tetragonal LiTcO₄ in #88 by ML-DFT-r2SCAN => hole effective mass 5 m₀
triclinic K₂HgY(SH)S₃ in #2 by ML-DFT-r2SCAN => hole effective mass 1.8 m₀
orthorhombic Li₂O₂ in #62 by ML-DFT-r2SCAN => hole effective mass 2.4 m₀
orthorhombic HoRhO₃ by ML-DFT-r2SCAN => hole effective mass 2.4 m₀